# Properties predicted by machine learning for real and hypothetical materials

[ML-r²SCAN with HSE06 band edges] BaIn2O4 (P21/c, #14), H interstitial (H_i) (remark: further charges may be stable): (0/+1) CTL above the VBM = 2.68 eV
[ML-HSE06 hybrid DFT] SrTi2O5 (Pnma), Al on Ti's site (remark: further charges may be stable): (0/+1) CTL above the VBM = 1.06 eV
[ML-HSE06 hybrid DFT] Mg2NbN3 (Cmc21), N vacancy (remark: further charges may be stable): (0/+1) CTL above the VBM = 2.97 eV
[ML-DD-RSH-CAM] As2Ca2Mg (Cmc21, #36), Nd incorporated on the Ca sublattice (NdCa) (remark: further charges may be stable; 4f levels left out): (0/+1) CTL above the VBM = 2.02 eV
[ML-r²SCAN with HSE06 band edges] M-terbium tantalate, Br incorporated on the O sublattice (BrO) (remark: further charges may be stable; 4f levels left out): (0/+1) CTL above the VBM = 4.31 eV
[ML-HSE06 hybrid DFT] S4Sc2Zn (Imma, #74), Cl incorporated on the S sublattice (ClS) (remark: further charges may be stable): (0/+1) CTL above the VBM = 1.77 eV
[ML-HSE06 hybrid DFT] Ag2GeSTe3Zn (Cm, #8), Sb incorporated on the Ge sublattice (SbGe) (remark: further charges may be stable): (0/+1) CTL above the VBM = 0.37 eV
[ML-DD-RSH-CAM] Zn2V2O7 (C2/c), Mo on V's site (remark: further charges may be stable): (0/+1) CTL above the VBM = 3.66 eV
[ML-DD-RSH-CAM] B2BiO6Sc (R-3, #148), O monovacancy (VO) (remark: further charges may be stable): (0/+1) CTL above the VBM = 3.76 eV
[ML-HSE06 hybrid DFT] F4MgTl2 (I4/mmm, #139), O incorporated on the F sublattice (OF) (remark: further charges may be stable): (0/+1) CTL above the VBM = 0.78 eV
[ML-HSE06 hybrid DFT] MgP (P42/mnm, #136), P on the Mg site (PMg) (remark: further charges may be stable): (0/+1) CTL above the VBM = 1.00 eV
[ML-HSE06 hybrid DFT] Nb2O8ZnZr (P2, #3), H interstitial (H_i) (remark: further charges may be stable): (0/+1) CTL above the VBM = 4.19 eV
[ML-DD-RSH-CAM] ordered Cd0.25Zn0.75Se (P-43m, #215), Al incorporated on the Zn sublattice (AlZn) (remark: further charges may be stable): (0/+1) CTL above the VBM = 2.69 eV
[ML-r²SCAN with HSE06 band edges] Li4O5U (I4/m, #87), Ag incorporated on the Li sublattice (AgLi) (remark: further charges may be stable): (0/+1) CTL above the VBM = 1.37 eV
[ML-HSE06 hybrid DFT] Ba4SbAsO (I4mm), W on Sb's site (remark: further charges may be stable): (0/+1) CTL above the VBM = 0.59 eV
[ML-HSE06 hybrid DFT] H2C (P-1, #2), Ag interstitial (Ag_i) (remark: further charges may be stable): (0/+1) CTL above the VBM = 4.64 eV